Surrogate-model predictions for real and hypothetical materials (not calculations):

Within ML-r2SCAN+rVV10, a Tl(0001)/ZnGa2O4(001) stack (remark: this method failed a lab check) is found to have a work of separation (WoS) of 0.72 J m-2.

Within ML-r2SCAN+rVV10, a Ni(111)/ReB2(10−10) stack (remark: this method failed a lab check) is found to have a work of separation (WoS) of 4.88 J m-2.